# Estimates from a network trained on simulations for materials that may not exist (not calculations)

Y4InCBi in Cmcm by ML-r2SCAN meta-GGA -> formation energy -0.76 eV per atom
4H SiC(11-20) deposited on rhombohedral RbTbS2(10-11) by ML-r²SCAN+rVV10 (remark: this method failed a lab check) -> work of separation 0.66 J/m²
Dy5Co(BO3)6 in P-1, (001) surface by ML-RPBE -> adsorption energy of H by RPBE -0.90 eV
Si(111) contacted by Lu5Si3, with Ba segregated at the interface by ML-r2SCAN meta-GGA -> interface energy 0.66 J/m²
Rh2Cr5 in P63/mmc, Cr/Rh site exchange, charge: 0 by ML-r2SCAN meta-GGA -> energy to exchange two nearby atoms 0.53 eV
ThNBr in P4/nmm, Nb_Th defect by ML-HSE06 hybrid DFT (remark: further charges may be stable) -> transition level above valence band (0/-1) 3.34 eV
MgAgSb in P63/mmc by ML-r²SCAN+rVV10 -> bulk modulus 65 GPa
Sn2SbRhAu6 in Fm-3m by ML-r²SCAN, quasi-harmonic to first order -> mean linear thermal expansion at 300 K by r2SCAN 17.2 10⁻⁶/K
YBr(20-21) surface in P-6m2 by ML-r2SCAN meta-GGA -> surface energy 0.63 J/m²
AlAs0.875Sb0.125/In0.125Al0.5Ga0.375As0.625P0.375 on GaAs(110) by ML-HSE06 with spin–orbit coupling (remark: this method failed a lab check) -> electron barrier from the first layer into the second 0.24 eV
Zr3N4 in I-43d, Ni_N defect by ML-HSE06 hybrid DFT (remark: further charges may be stable) -> transition level above valence band (+1/0) 1.01 eV
Cs2Lu2Ti3O10 in C2/c by ML-HSE06 hybrid DFT -> estimated band gap 4.06 eV
BaMg3(CO3)4 in R32, F_O defect by ML-r²SCAN with HSE06 band edges (remark: further charges may be stable) -> transition level above valence band (+1/0) 3.64 eV
a-Se76Sb15As9 by ML-r²SCAN with HSE06's shift (remark: a learned potential made the glass; this method failed a lab check) -> estimated Tauc gap 1.31 eV
Li2ZrGa in P4/nmm by ML-r2SCAN meta-GGA -> shear modulus 29.7 GPa
K8Ni3H16Pt in P3 by ML-r²SCAN+rVV10 -> hole mass 26.7 m_e
interface of NaNbO3 with CaHfO3, strained to SrZrO3 (001) by an ML model of a dielectric-dependent hybrid with spin–orbit coupling (remark: this method failed a lab check) -> electron barrier from the first layer into the second 2.96 eV
crystalline Hf3VN4/a-ZrO2 interface by ML-r2SCAN meta-GGA (remark: a learned potential made the glass; this method failed a lab check) -> effective work function 3.50 eV
Sc3P2Se in P-3m1 by ML-r2SCAN meta-GGA -> formation energy -1.83 eV per atom
Cu2ZnS3 in Cc by ML-r2SCAN meta-GGA -> bulk modulus 86 GPa
amorphous SiO2/HfO2 stack with an oxide layer whose cations are 75% vanadium and 25% uranium by ML-r2SCAN meta-GGA (remark: a learned potential made the glass; this method failed a lab check; the HfO2 is largely crystalline) -> threshold shift -0.241 V
ThScMg2InTi in P-4m2 by ML-r²SCAN, quasi-harmonic to first order -> mean linear thermal expansion at 300 K by r2SCAN 12.3 10⁻⁶/K
Ba3B2MgO9 in P-3m1 by ML-r2SCAN meta-GGA -> bulk modulus 96 GPa
Mg3Si11Ni9I6 in Cm, I and Si on each other's sites, charge: 0 by ML-r2SCAN meta-GGA -> energy to exchange two nearby atoms 3.27 eV